These notes report only estimates from a machine-learned model of what the named methods would give, not calculations or measurements. Some random noise has been added.

The ML-r2SCAN result for the interfacial segregation energy of substitutional C at the interface of ScP on Si(001) (remark: an idealized interface) is about 0.74 eV.
Density functional theory with ML-r2SCAN puts the interface segregation energy (referenced to the dopant inside the semiconductor, negative if the best interface site attracts it) for an extra F atom between lattice sites sitting between the YGe film and the SiGe(110) surface (remark: an idealized interface) at -2.4 eV.
The short answer is that the ML-r2SCAN segregation energy for Mo at an interstitial site at an interface site in the BaGe/Si(001) stack (remark: an idealized interface) is about -1.2 eV.
Method: ML-r2SCAN; property: bulk-to-interface transfer energy (dopant energy at the best interface site minus that in the semiconductor); structure: substitutional P on the Si site at the boundary between Si(111) and a film of Cr (remark: an idealized interface); value: about -1.2 eV.
ML-r2SCAN puts the segregation energy for an extra W atom between lattice sites placed at the Ir-on-Si(111) interface (remark: an idealized interface) at -1.61 eV.
With the ML-r2SCAN functional, the segregation energy (dopant energy at the best interface site minus that inside the semiconductor) for interstitial Li at the Ge(111) face beneath a layer of ZrSi2 (remark: an idealized interface) works out to -0.2 eV.
Question: For a single Sc interstitial at the Si(001) face beneath a layer of amorphous Al0.6Ti0.4O1.7 (remark: an idealized interface; a learned potential made the glass), what is the bulk-to-interface transfer energy (dopant energy at the best interface site minus that in the semiconductor) in ML-r2SCAN? Answer: -3.2 eV.
For reference, the ML-r2SCAN segregation energy (energy change on moving the dopant from inside the semiconductor to its most stable interface site) for substitutional Te on the Si site at the interface of SiGe3(001) with an overlayer of amorphous Dy0.6Hf0.4O1.7 (remark: an idealized interface; a learned potential made the glass) is about -1.8 eV.
With the ML-r2SCAN functional, the minimum segregation energy (interface minus semiconductor interior, at the most favourable site) for the As-on-Si substitution where amorphous Tb2O3 meets Si(001) (remark: an idealized interface; a learned potential made the glass) works out to about 0.0 eV.
For a system consisting of an extra vanadium atom between lattice sites placed at the Rh2Ge-on-SiGe(001) interface (remark: an idealized interface), the ML-r2SCAN segregation energy (best interface site versus semiconductor bulk, negative values favour pile-up) is -2.18 eV.
Q: What is the ML-r2SCAN dopant segregation energy for the NbGe2/Si(110) interface with the Zn-on-Si substitution (remark: an idealized interface)? A: -1.7 eV.
Density functional theory with ML-r2SCAN puts the energy of segregation (dopant at the optimal interface site minus dopant in the semiconductor) for the NiP3/Si(110) heterointerface hosting a single O interstitial (remark: an idealized interface) at -0.2 eV.
The table lists the ML-r2SCAN interface segregation energy (lowest-energy interface site minus semiconductor bulk site) for Sc at an interstitial site located at the Si(001)/WNi4 boundary (remark: an idealized interface) as -2.7 eV.
